## Mg4Sc6Co2BRh in P-1, no. 2
ML-r2SCAN meta-GGA results
elastic stiffness constant C11: 114 GPa

## CaB2Se4 in Cc
ML-r2SCAN meta-GGA results
elastic stiffness constant C11: 65 GPa

## RbInPo2 in I4/mcm
ML-r2SCAN+rVV10 results
elastic stiffness constant C11: 31 GPa

## Mg3FeAg9Si5 in P-62m, no. 189
ML-r2SCAN meta-GGA results
elastic stiffness constant C11: 143 GPa

## Y2CoPt3Bi4 in P-4m2, no. 115
ML-r2SCAN meta-GGA results
elastic stiffness constant C11: 120 GPa

## MgAsP in P-1
ML-r2SCAN+rVV10 results
elastic stiffness constant C11: 99 GPa

## Hf2Cr4Sn5 in Ibam, no. 72
ML-r2SCAN meta-GGA results
elastic stiffness constant C11: 155 GPa

## Ti2Rh2SbAs in Pm
ML-r2SCAN meta-GGA results
elastic stiffness constant C11: 236 GPa

## C4H14MgN2O10As2 in P21
ML-r2SCAN+rVV10 results
elastic stiffness constant C11: 60 GPa

## C12H40As2Mn3N8Sn8 in P-1
ML-r2SCAN+rVV10 results
elastic stiffness constant C11: 35 GPa

## Sr2MnNiBiAs3O14 in Cm
ML-r2SCAN+U results
elastic stiffness constant C11: 141 GPa

## Na4Re2OCl10 in I4/mmm, no. 139
ML-r2SCAN+rVV10 results
elastic stiffness constant C11: 42 GPa

## Ni2TeSO4 in Pm, no. 6
ML-r2SCAN+U results
elastic stiffness constant C11: 122 GPa

## GdAuSi2 in P2/m, no. 10
ML-r2SCAN meta-GGA results
elastic stiffness constant C11: 172 GPa

## La5Sc2Nb3Si15 in P6_3/mmc, no. 194
ML-r2SCAN meta-GGA results
elastic stiffness constant C11: 219 GPa

## Bi2YCu4O8 in Cmmm
ML-r2SCAN meta-GGA results
elastic stiffness constant C11: 235 GPa

## Al9In3Ga8 in C2/m, no. 12
ML-r2SCAN+rVV10 results
elastic stiffness constant C11: 87 GPa

## V3Ca4 in C2/m, no. 12
ML-r2SCAN meta-GGA results
elastic stiffness constant C11: 59 GPa

## Ba3SbN in P63/mmc
ML-r2SCAN+rVV10 results
elastic stiffness constant C11: 57 GPa

## Al5GaPb3 in P63/mcm
ML-r2SCAN meta-GGA results
elastic stiffness constant C11: 83 GPa

## Ti3InP in Pnma, no. 62
ML-r2SCAN+rVV10 results
elastic stiffness constant C11: 208 GPa

## Mg4AlIn8Au7 in P-3m1, no. 164
ML-r2SCAN meta-GGA results
elastic stiffness constant C11: 104 GPa

## Nb2As4P3 in P-62m, no. 189
ML-r2SCAN meta-GGA results
elastic stiffness constant C11: 190 GPa

## Ta2Ti6Nb3Ru6 in Cm, no. 8
ML-r2SCAN meta-GGA results
elastic stiffness constant C11: 359 GPa

## Ta4Al2Zn4Ni in Pmc21
ML-r2SCAN meta-GGA results
elastic stiffness constant C11: 299 GPa

## La2In9Ga4Ag in Imma
ML-r2SCAN meta-GGA results
elastic stiffness constant C11: 77 GPa

## CaAs in P6_3/mmc, no. 194
ML-r2SCAN meta-GGA results
elastic stiffness constant C11: 93 GPa

## LaCoAs3 in I4mm, no. 107
ML-r2SCAN meta-GGA results
elastic stiffness constant C11: 165 GPa

## Ti14Mn7InPd3Rh7 in P4/mmm, no. 123
ML-r2SCAN meta-GGA results
elastic stiffness constant C11: 303 GPa

## GdCoF6 in P-1, no. 2
ML-r2SCAN+U results
elastic stiffness constant C11: 62 GPa

## Ca3Pt2P4 in C2/m, no. 12
ML-r2SCAN meta-GGA results
elastic stiffness constant C11: 150 GPa

## VB6 in Pm-3m, no. 221
ML-r2SCAN meta-GGA results
elastic stiffness constant C11: 570 GPa